Y9TaCo3Ni5Ru4 (space group P1); ML-r²SCAN; predicted E_gap 0.00 eV
La3Y6In4Si6Te6 (space group P4/mmm); ML-r²SCAN; predicted E_gap 0.00 eV
cubic LiNb₃V₈In₄ (space group #221); ML-r²SCAN; predicted E_gap 0.00 eV
CaAgBiS3 (space group P21/m); ML-r²SCAN; predicted E_gap 1.48 eV
monoclinic Y₂Zn₂Se₅ (space group #8); ML-r2SCAN+rVV10; predicted E_gap 1.54 eV
Ba3SnO5 (space group P4/mbm); ML-r²SCAN; predicted E_gap 2.72 eV
orthorhombic Bi₂HfF₁₁ (space group #72); ML-r²SCAN; predicted E_gap 0.00 eV
Rb2WSe4 (space group Pnma); ML-r²SCAN; predicted E_gap 1.60 eV